A fitted model's guesses for known or invented materials

melt-quenched amorphous Sc2O3-doped SiO2 (20.5 mol% Sc2O3)
functional: ML-HSE06
remark: a learned potential made the glass
estimated E_gap (incl. tail states): 5.62 eV

orthorhombic BiSb3F20 (Pmmn)
functional: ML-r2SCAN+rVV10
estimated energy gap: 3.04 eV

PuVO3 (P21/c)
functional: ML-r2SCAN+U and PBEsol+U
electronic part of the relative permittivity (εel): 7.87

triclinic Ca3IrPt2O10 (calcium iridium platinum oxide) (P-1), (010) surface
functional: ML-r2SCAN
ionization energy: 5.02 eV